Surrogate-model predictions

ML-estimated HSE06 run on HfZrO4 in Pc, Sr_Hf substitutional defect in the first coordination shell of a single Al atom replacing Zr, an ordered alloy (remark: shallow levels aren't counted) finished: distance of the 0/-1 level below the conduction band = 4.52 eV
ML-HSE06 run on Al2O3 in R-3c, vacancy-mediated iodine diffusion, corundum, on O's site, paired with a vacancy of O, charge +3 finished: migration enthalpy = 2.89 eV
estimated hybrid DFT (HSE06) run on GaAs (gallium arsenide), aluminum-for-gallium substitution next to vanadium at an interstitial site (remark: shallow levels aren't counted) finished: (2+/+) charge transition level above the VBM = 0.4 eV
ML-estimated HSE06 run on 4H-SiC, complex of Be at a C site and Ti on the Si site finished: complex binding energy for total charge +1 = 0.85 eV
surrogate HSE06 run on germanium, complex of an Al_Ge substitution and substitutional indium on the germanium sublattice finished: binding energy (Fermi level at the conduction band's bottom) = -0.64 eV
estimated HSE06 run on monoclinic HfO2, Cu_i-Cu_i complex finished: binding energy associated with Cu_i(+1) + Cu_i(+2) → Cu_i–Cu_i(+3) = -0.09 eV
surrogate HSE06 run on silicon, tellurium on the silicon site next to a Li_i interstitial finished: pair binding energy for a Fermi level at the valence band's top = -0.74 eV
surrogate HSE06 run on tetragonal SrTiO3, Ni at an interstitial site and Cu occupying one Sr site side by side finished: binding energy of the pair in charge state -1 = 0.88 eV